Approximate values from a learned model (not simulated directly).

Calculations on CaLiPO4 in R-3m with ML-DFT-r2SCAN yield a total (electronic + ionic) dielectric constant of 9.